Estimates for ideal, clean interfaces

{"compound": "Pm-3m LuPd(110) on I41/amd Zr9S2(001)", "method": "estimated r2SCAN+rVV10", "work of separation [J/m²]": 2.84}
{"compound": "LaCd(111) [Pm-3m]/BaMg2P2(0001) [P-3m1] interface", "method": "estimated r2SCAN+rVV10", "remark": "this method failed a lab check: work of separation", "work of separation [J/m²]": 1.24}
{"compound": "Ga(010) deposited on Ti2N(101) (anti-rutile structure)", "method": "estimated r2SCAN+rVV10", "remark": "this method has passed no lab check, and failed one on pairs that react", "work of separation [J/m²]": 2.64}
{"compound": "Cmmm Nb5B6(010) on P42/nmc HfO2(001)", "method": "estimated r2SCAN+rVV10", "remark": "this method failed a lab check: work of separation", "work of separation [J/m²]": 2.52}
{"compound": "C2/m NbAs2(20-1) on P4/mmm K2PdCl4(001)", "method": "estimated r2SCAN+rVV10", "remark": "this method failed a lab check: work of separation", "work of separation [J/m²]": 0.24}
{"compound": "Ga(001) [Cmce]/NbN(10-11) [P-6m2] interface", "method": "estimated r2SCAN+rVV10", "work of separation [J/m²]": 2.87}
{"compound": "Pmmn TaNi3(100) on Im-3m Ta(100)", "method": "estimated r2SCAN+rVV10", "work of separation [J/m²]": 4.51}
{"compound": "RuB2(110) [Pmmn]/PrScO3(100) [Pnma] interface", "method": "estimated r2SCAN+rVV10", "remark": "this method failed a lab check: work of separation", "work of separation [J/m²]": 2.04}
{"compound": "Pd2B(010) [Pnnm]/BaSe(100) [Fm-3m] interface", "method": "estimated r2SCAN+rVV10", "remark": "this method failed a lab check: work of separation", "work of separation [J/m²]": 1.36}
{"compound": "ZrSi2(001) [Cmcm]/Bi2Te2Se(0001) [R-3m] interface", "method": "estimated r2SCAN+rVV10", "remark": "this method failed a lab check: work of separation", "work of separation [J/m²]": 0.58}
{"compound": "YPt3(110) [Pm-3m]/NbN(10-10) [P-6m2] interface", "method": "estimated r2SCAN+rVV10", "work of separation [J/m²]": 2.83}
{"compound": "W(100) [Pm-3n]/Bi2Ir2O7(100) [Fd-3m] interface", "method": "estimated r2SCAN+rVV10", "work of separation [J/m²]": 4.72}